Machine-learning estimates for materials that may not exist:

ML-r²SCAN run on Tl2Ba2Sb2Mg11F34 [#2], temperature: 300 finished: isotopically pure average lattice thermal conductivity at 300 K (r2SCAN, BTE) = 1.09 W m-1 K-1
ML-r²SCAN run on Ca6GeCl8 [#225], absolute temperature 300 K finished: phonon thermal conductivity of the isotopically pure crystal = 2.06 W m-1 K-1
ML-r2SCAN+U run on MnSb2O6Se [C2/c], at 300 K finished: phonon thermal conductivity of the isotopically pure crystal = 1.61 W m-1 K-1
ML-r²SCAN run on CuGaS2 (copper gallium sulfide) [#33], absolute temperature 300 K finished: phonon thermal conductivity of the isotopically pure crystal = 10.6 W m-1 K-1
ML-r²SCAN run on ScCuBaTe3 [#63], absolute temperature 300 K finished: phonon thermal conductivity of the isotopically pure crystal = 1.68 W m-1 K-1
ML-r²SCAN run on GaVO4 (gallium vanadate) [#141] finished: isotopically pure average lattice thermal conductivity at 300 K (r2SCAN, BTE) = 3.9 W m-1 K-1
ML-r2SCAN+rVV10 run on SnAg2Se3 [#36], absolute temperature 300 K finished: phonon thermal conductivity of the isotopically pure crystal = 0.36 W m-1 K-1
ML-r²SCAN run on Ta2Te3O14 [#14], absolute temperature 300 K finished: phonon thermal conductivity of the isotopically pure crystal = 15.3 W m-1 K-1
ML-r²SCAN run on SrLaAlSiO6 [F-43m], temperature: 300 finished: isotopically pure average lattice thermal conductivity at 300 K (r2SCAN, BTE) = 11.4 W m-1 K-1
ML-r²SCAN run on Ga8CaSrO14 [#15], temperature: 300 finished: isotopically pure average lattice thermal conductivity at 300 K (r2SCAN, BTE) = 2.76 W m-1 K-1
ML-r2SCAN+U run on Ge2V4O9 [#165], absolute temperature 300 K finished: phonon thermal conductivity of the isotopically pure crystal = 10.9 W m-1 K-1
ML-r²SCAN run on BeYAc3S7 [#173], absolute temperature 300 K finished: phonon thermal conductivity of the isotopically pure crystal = 1.76 W m-1 K-1
ML-r2SCAN+rVV10 run on HgLiCoGeS4 [#82] finished: isotopically pure average lattice thermal conductivity at 300 K (r2SCAN, BTE) = 1.74 W m-1 K-1
ML-r²SCAN run on SnTi10Zr3O28 [#14] finished: isotopically pure average lattice thermal conductivity at 300 K (r2SCAN, BTE) = 2.77 W m-1 K-1
ML-r²SCAN run on Ni3CuB8O16 [#122], absolute temperature 300 K finished: phonon thermal conductivity of the isotopically pure crystal = 10.0 W m-1 K-1
ML-r²SCAN run on Ba2B4Se13 [P21/c] finished: isotopically pure average lattice thermal conductivity at 300 K (r2SCAN, BTE) = 0.58 W m-1 K-1